Surrogate-model predictions for real and hypothetical materials:

| Formula | Space group | System | Theory | Remark | Result |
|---|---|---|---|---|---|
| a-Sb$_{0.39}$S$_{0.61}$ | - | - | ML-r²SCAN+rVV10 | a learned potential made the glass | volumetric mass density 4.01 g/cm3 |
| Na$_{2}$S | Fm-3m | S-site F | ML-r²SCAN with HSE06 band edges | further charges may be stable | (0/+) level relative to the valence band maximum 2.96 eV |
| NbO–diamond(001) interface | - | - | ML-r²SCAN with HSE06 band edges | this method failed a lab check | E$_{c}$ − E$_{F}$ at the interface 4.08 eV |
| Dy$_{3}$LuO$_{6}$ (111) surface | Ia-3 | - | ML-r2SCAN meta-GGA | - | surface energy per unit area 1.09 J/m² |
| Zr-terminated CaZrO$_{3}$(010) (orthorhombic perovskite structure)–CuAu(101) interface | - | - | ML-r²SCAN+rVV10 | this method failed a lab check | reversible work per unit area to separate the interface into two free surfaces 1.13 J/m² |
| K$_{2}$GeSe$_{4}$ (11-1) surface | P2$_{1}$/c | from the bulk band edges | ML-HSE06 hybrid DFT | - | ionization energy 5.12 eV |
| MgAlF$_{5}$ (331) surface | C222$_{1}$ | - | ML-r2SCAN meta-GGA | - | ionization energy 9.58 eV |
| TiCrNi$_{3}$ (111) surface | Cmcm | - | ML-r2SCAN meta-GGA | - | WF 4.21 eV |